ML-r2SCAN meta-GGA gives CaY9Ge2S8 (space group P4/nmm) an E of 141 GPa.
ML-r²SCAN+rVV10 predicts that Te7H10Al3FNO12P3 (space group P-1) has an E of 43.6 GPa.
ML-r2SCAN meta-GGA gives Y6BeZnSi6 (space group Imm2) an E of 167 GPa.
ML-r2SCAN meta-GGA gives Ru4La5Ir (space group I4/mmm) an E of 72 GPa.
ML-r2SCAN meta-GGA gives Ga2Hf5N3 (space group R-3m) an E of 302 GPa.
ML-r2SCAN meta-GGA predicts that Li11TiP5 (space group Cm) has an E of 79 GPa.
ML-r2SCAN meta-GGA predicts that HfRu4Al3 (space group I4/mmm) has an E of 280 GPa.
ML-r2SCAN meta-GGA predicts that InNb2Pd9 (space group P4/mmm) has an E of 196 GPa.
ML-r2SCAN meta-GGA predicts that Pd12Au6Si (space group I4/mmm) has an E of 102 GPa.
ML-r2SCAN meta-GGA gives Mg3Y4N6 (space group P-3m1) an E of 217 GPa.
ML-r2SCAN meta-GGA predicts that KHg4Ga5Te6S6 (space group P1) has an E of 37.6 GPa.
ML-r2SCAN meta-GGA gives Ti2Pt4Zn3 (space group C2/m) an E of 184 GPa.
ML-r2SCAN meta-GGA predicts that AgTiO2 (space group P21/c) has an E of 122 GPa.
ML-r²SCAN+rVV10 gives C16H24CrKO10 (space group R3) an E of 14.1 GPa.
ML-r²SCAN+U predicts that Fe2AlMoO6 (space group I4/mmm) has an E of 221 GPa.
ML-r²SCAN+rVV10 predicts that NaYZn2O4 (space group P-3m1) has an E of 117 GPa.
ML-r2SCAN meta-GGA predicts that Sc2InNb3 (space group Cm) has an E of 101 GPa.
ML-r²SCAN+rVV10 predicts that CdSnAsP (space group Cmcm) has an E of 68 GPa.
ML-r2SCAN meta-GGA gives Eu2MnNi3As4 (space group C2/m) an E of 123 GPa.
ML-r2SCAN meta-GGA gives aluminum azide (space group I-4) an E of 11.7 GPa.
ML-r2SCAN meta-GGA predicts that Sc2FeCo (space group P21/m) has an E of 90 GPa.
ML-r2SCAN meta-GGA predicts that MnSn14Ga (space group Pnnm) has an E of 50 GPa.
ML-r2SCAN meta-GGA predicts that Ti2SnN (space group R-3m) has an E of 172 GPa.
ML-r2SCAN meta-GGA gives Lu4Mo5Re3 (space group R-3m) an E of 161 GPa.
ML-r2SCAN meta-GGA predicts that Ra5Ge2Sb (space group I4/mcm) has an E of 35.5 GPa.
ML-DFT (PBEsol) gives Ga3Tl2P2 (space group Cm) an E of 52 GPa.
ML-r2SCAN meta-GGA gives VRuMn6Ir (space group Fmm2) an E of 195 GPa.
ML-r2SCAN meta-GGA gives Y2ScCu (space group Pnma) an E of 63 GPa.
ML-r2SCAN meta-GGA predicts that PCu3Sn6 (space group P-3m1) has an E of 71 GPa.
ML-r²SCAN+rVV10 gives Na2Sr6InGa (space group R-3) an E of 21.1 GPa.
ML-r2SCAN meta-GGA predicts that ScZr2Bi (space group I-4) has an E of 102 GPa.
ML-r2SCAN meta-GGA predicts that Cr6Te2F12 (space group P21/c) has an E of 43.6 GPa.